Read every value below as a machine-learned estimate of what the stated method would give, not as a calculation or measurement. Some random noise has been added.

Note on a vacancy decorated with two Se and one N on adjacent substitutional sites in diamond cubic silicon: total neutral-cluster binding energy with ML-estimated HSE06 is 8.18 eV.
Checked the ML-estimated HSE06 binding energy (positive if they attract) (between neutral defects) for a complex of a Sb-for-Si substitution and a W-for-Si substitution in zinc-blende Si0.5Ge0.5 (F-43m, ordered arrangement of the alloy atoms) and got 1.2 eV.
With ML-estimated HSE06, the trap binding energy (last interstitial only, all species neutral, positive if trapped) for the defect in diamond cubic Si made by adding interstitial Cu to the vacancy-dopant cluster Bi4V is about 1.0 eV.
In the ML-estimated HSE06 description of one Cu atom in an interstitial position held at the ZnV cluster in α-germanium (remark: all defects neutral), the interstitial trapping energy is 3.0 eV.
The ML-estimated HSE06 data give the incremental binding energy (separate cluster and interstitial minus the combined complex, all neutral) for diamond-cubic germanium containing an interstitial O atom attached to the Se3V cluster as 0.8 eV.
Applied to the Mn-Ru pair (Mn_Ge–Ru_i) in zincblende SiGe (an ordered alloy), ML-estimated HSE06 gives the E_b (neutral defects, energy released on pairing) as 1.7 eV.
If you need the E_b (neutral pair from neutral constituents, energy released on pairing) for Sb at a substitutional site paired with interstitial Pd in Si, ML-estimated HSE06 gives 0.6 eV.
